Predictions of a model fitted to DFT (not calculations).

| Crystal | Space group | Method | Remark | Result |
|---|---|---|---|---|
| Sc24Ge24As35Sb17 glass | - | ML-r2SCAN+rVV10 | a learned potential made the glass | energy of formation from the elements -0.38 eV per atom |
| rhombohedral KRhVF6 (potassium rhodium vanadium fluoride) | R3m | ML-r2SCAN+U | without LO-TO splitting | ω_max(Γ) 555 cm⁻¹ |